ML estimates:

When an Au_Y center in In2ScYBAs3Se3 (space group C2/c) is calculated with ML-r2SCAN+rVV10 with HSE06 band edges (remark: further charges may be stable), the transition level above valence band (+1/0) is 0.0 eV.
When a Li_Ca center in MgCa2O3 (space group P-3m1) is calculated with ML-r2SCAN with HSE06 band edges (remark: further charges may be stable), the transition level above valence band (+1/0) is 0.5 eV.
We ran ML-r2SCAN with HSE06 band edges on Ca vacancy in Sr3CaSe4 (space group Cmmm) (remark: further charges may be stable) and found that its transition level above valence band (+1/0) is 0.2 eV.
When interstitial Zn in Mg4ZnTe5 (space group I-4) is calculated with ML-r2SCAN+rVV10 with HSE06 band edges (remark: further charges may be stable), the transition level above valence band (+1/0) is 1.9 eV.
When a W_i center in WCuAgS4 (space group I222) is calculated with ML-r2SCAN+rVV10 with HSE06 band edges (remark: further charges may be stable), the transition level above valence band (+1/0) is 1.1 eV.
When a Br_S center in Sc2S3 (scandium(III) sulfide) (space group C2/m) is calculated with ML-HSE06 hybrid DFT (remark: further charges may be stable), the transition level above valence band (+1/0) is 1.9 eV.
When a Sb_Te center in Nd2Te3 (neodymium(III) telluride) (space group C2/c) is calculated with ML-HSE06 hybrid DFT (remark: further charges may be stable; 4f levels left out), the transition level above valence band (+1/0) is 0.2 eV.
We ran ML-HSE06 hybrid DFT on a H_i center in V2Ca4S9 (space group P2_1) (remark: further charges may be stable) and found that its transition level above valence band (+1/0) is 1.1 eV.